About these data: all values are estimated by a machine-learned model of the named method and are neither calculated nor measured. Some random noise has been added.

Going by ML-estimated HSE06, the neutral-pair binding energy for an interstitial Mo atom and a single As atom replacing Ca on neighbouring sites in fluorite CaF2 should be 2.7 eV.
The ML-estimated HSE06 number for the defect-pair binding energy of Fe occupying one Si site adjacent to a single C interstitial in silicon (remark: all defects neutral) is about 2.03 eV.
Using ML-estimated HSE06, we find that the interstitial-to-cluster binding energy for the W_i defect trapped by a single As4V defect in silicon (remark: all defects neutral) is about 1.27 eV.
For the amorphous Ho0.7Si0.3O1.41N0.16/Ge(001) heterointerface hosting C on the Ge sublattice (remark: an idealized interface; a learned potential made the glass), the ML-estimated r2SCAN interface segregation energy (lowest-energy interface site minus semiconductor bulk site) is about -0.7 eV.
According to ML-estimated r2SCAN, the interfacial segregation energy for the Ga/Si(111) interface with an interstitial Ag atom (remark: an idealized interface) equals -2.72 eV.
